Estimates for ideal, clean interfaces

crystal & functional & remark & result \\
\hline
cubic GaAs(100) with a fcc Ac(100) overlayer & estimated r2SCAN+rVV10 & this method failed a lab check: work of separation & work of separation per unit area 2.71 J/m^2 \\
cubic Si(111) with an orthorhombic MoP$_{2}$(111) overlayer & estimated r2SCAN+rVV10 & this method failed a lab check: work of separation & work of separation per unit area 2.28 J/m^2 \\
cubic AlP(100) with a tetragonal InGaP$_{2}$(100) [zincblende (110)] overlayer & estimated r2SCAN+rVV10 & - & work of separation per unit area 1.25 J/m^2 \\
TiSi$_{2}$(001) (C54 type)/W(110) interface & estimated r2SCAN+rVV10 & this method has passed no lab check, and failed one on pairs that react & interface separation energy 4.72 J/m^2 \\
cubic Cs$_{2}$GeF$_{6}$(111) with a rhombohedral Zr$_{3}$O(0001) overlayer & estimated r2SCAN+rVV10 & this method failed a lab check: work of separation & work of separation per unit area 0.55 J/m^2 \\
Pm-3m ErMg(110) on Cmcm ZrSi2(010) & estimated r2SCAN+rVV10 & - & work of separation per unit area 3.17 J/m^2 \\
cubic GaAs(111)B with a trigonal CaCd$_{2}$Sb$_{2}$(0001) overlayer & estimated r2SCAN+rVV10 & - & work of separation per unit area 1.13 J/m^2 \\
hexagonal LaCu$_{2}$(10$\bar{1}$1) with a tetragonal YSi$_{2}$(001) overlayer & estimated r2SCAN+rVV10 & - & work of separation per unit area 2.55 J/m^2 \\